Learned estimates of DFT results for known or invented materials (not first-principles results).

junction between Sr0.5Pb0.5Hf0.25Sn0.75O3 and La0.5Y0.5Al0.25Lu0.75O3 on PbTiO3(001) by an ML model of a dielectric-dependent hybrid + spin-orbit coupling (remark: this method failed a lab check) => band offset CBM(La0.5Y0.5Al0.25Lu0.75O3) − CBM(Sr0.5Pb0.5Hf0.25Sn0.75O3) 2.35 eV
junction between Ca0.5Pb0.5Zr0.5Sn0.5O3 and La0.5Bi0.5Al0.25Sc0.75O3 on SrHfO3(001) by an ML model of a dielectric-dependent hybrid + spin-orbit coupling (remark: this method failed a lab check) => band offset CBM(La0.5Bi0.5Al0.25Sc0.75O3) − CBM(Ca0.5Pb0.5Zr0.5Sn0.5O3) -0.80 eV
junction between β-Al1.5In0.25Ga0.25O3 and β-AlGa0.75In0.25S3 on β-AlGaO3(001) by an ML model of a dielectric-dependent hybrid + spin-orbit coupling (remark: this method failed a lab check) => band offset CBM(β-AlIn0.25Ga0.75S3) − CBM(β-Al1.5In0.25Ga0.25O3) -0.52 eV
β-AlGaO3/β-In0.25Ga1.75O3 on β-In0.5Ga1.5O3(001) by an ML model of a dielectric-dependent hybrid + spin-orbit coupling (remark: this method failed a lab check) => band offset CBM(β-In0.25Ga1.75O3) − CBM(β-AlGaO3) -0.91 eV
junction between PbTiO3 and BiScO3 on K0.5Na0.5Ta0.75Nb0.25O3(001) by an ML model of a dielectric-dependent hybrid + spin-orbit coupling (remark: this method failed a lab check) => band offset CBM(BiScO3) − CBM(PbTiO3) 1.02 eV
junction between PbTiO3 and AgTaO3 on CaSnO3(001) by an ML model of a dielectric-dependent hybrid + spin-orbit coupling (remark: this method failed a lab check) => band offset CBM(AgTaO3) − CBM(PbTiO3) 0.35 eV
β-AlIn0.25Ga0.75O3/β-Al0.25In0.25Ga1.5O3 on β-AlGaO3(−201) by an ML model of a dielectric-dependent hybrid + spin-orbit coupling (remark: this method failed a lab check) => band offset CBM(β-Al0.25In0.25Ga1.5O3) − CBM(β-AlIn0.25Ga0.75O3) -0.54 eV
junction between Ag0.5K0.5NbO3 and NaTaO3 on Ba0.5Sr0.5Zr0.25Ge0.75O3(001) by an ML model of a dielectric-dependent hybrid + spin-orbit coupling (remark: this method failed a lab check) => band offset CBM(NaTaO3) − CBM(K0.5Ag0.5NbO3) 0.99 eV